Properties predicted by machine learning for real and hypothetical materials (not first-principles results).

* Ti4C3Sb in P63/mmc: ML-r2SCAN, from the Fermi surface ⟨ħω_p⟩ 3.97 eV